{"compound": "Cu6TaVSe8", "space_group": "P-4m2", "method": "ML-r2SCAN meta-GGA", "ionic dielectric constant": 0.312}
{"compound": "HgMgS2", "space_group": "Pna21", "method": "ML-r2SCAN and r2SCAN+rVV10", "ionic dielectric constant": 5.5}
{"compound": "ordered Ga0.5Al0.5Se0.5S0.5", "space_group": "P6_3mc", "method": "ML-r2SCAN meta-GGA", "ionic dielectric constant": 1.99}
{"compound": "Ba2AsH", "space_group": "R-3m", "method": "ML-r2SCAN and r2SCAN+rVV10", "ionic dielectric constant": 17.7}
{"compound": "CaNaInF6", "space_group": "P4_2nm", "method": "ML-r2SCAN meta-GGA", "ionic dielectric constant": 3.69}
{"compound": "K6SiSn2S9", "space_group": "C2/c", "method": "ML-r2SCAN and r2SCAN+rVV10", "ionic dielectric constant": 4.33}
{"compound": "In2CBr2", "space_group": "R-3m", "method": "ML-r2SCAN and r2SCAN+rVV10", "ionic dielectric constant": 6.8}
{"compound": "Na2F3", "space_group": "C2/c", "method": "ML-r2SCAN and HSE06", "ionic dielectric constant": 4.05}
{"compound": "PmPoCl", "space_group": "Pnma", "method": "ML-r2SCAN and r2SCAN+rVV10", "ionic dielectric constant": 9.0}
{"compound": "CaZr(IrO3)2", "space_group": "R-3", "method": "ML-r2SCAN meta-GGA", "ionic dielectric constant": 8.7}
{"compound": "SrNdCuO2(BO3)", "space_group": "P4bm", "method": "ML-r2SCAN and HSE06", "ionic dielectric constant": 9.8}
{"compound": "CeAgGeTe3", "space_group": "P21/m", "method": "ML-r2SCAN and r2SCAN+rVV10", "ionic dielectric constant": 19.8}
{"compound": "FeZrSbO6", "space_group": "P4_2nm", "method": "ML-r2SCAN+U and HSE06", "ionic dielectric constant": 16.0}
{"compound": "ordered Ca2Ta0.5Nb0.5AlS6", "space_group": "R-3m", "method": "ML-r2SCAN meta-GGA", "ionic dielectric constant": 26.6}
{"compound": "NiNbF7", "space_group": "P21/c", "method": "ML-r2SCAN+U and HSE06", "ionic dielectric constant": 3.52}
{"compound": "Ag3NbO4", "space_group": "Pmn2_1", "method": "ML-r2SCAN meta-GGA", "ionic dielectric constant": 5.8}